formula, method, remark, density [g/cm³]
a-Fe37Co48B15, ML-r²SCAN, a learned potential made the glass, 8.0
glassy W62N21Zr17, ML-r²SCAN, a learned potential made the glass, 14.5
glassy Fe38B46W16, ML-r²SCAN, a learned potential made the glass, 9.6
amorphous Si69Pt31 oxide, ML-r²SCAN+rVV10, a learned potential made the glass, 3.8
glassy 76.8ZnO–9.6Ga2O3–10.2SnO2–3.4In2O3 (mol%), ML-r²SCAN+rVV10, a learned potential made the glass, 5.7
glassy 63.9TiO2–31.4ZrO2–4.7Bi2O3 (mol%), ML-r²SCAN+rVV10, a learned potential made the glass, 5.0
glassy Te27Sb51Se22, ML-r²SCAN+rVV10, a learned potential made the glass, 5.8
glassy 83.9GeO2–7.3BaO–3.6Ga2O3–5.2MgO (mol%), ML-r²SCAN+rVV10, a learned potential made the glass, 4.1
glassy 73SiO2–27ZnO (mol%), ML-r²SCAN+rVV10, a learned potential made the glass, 2.8
amorphous As11Al10S52Te27, ML-r²SCAN+rVV10, a learned potential made the glass, 3.8
glassy 81.1ZnO–5.4In2O3–10.8SnO2–2.7Ga2O3 (mol%), ML-r²SCAN+rVV10, a learned potential made the glass, 5.9
glassy 54SiO2–29GeO2–10TiO2–7ZnO (mol%), ML-r²SCAN+rVV10, a learned potential made the glass, 2.9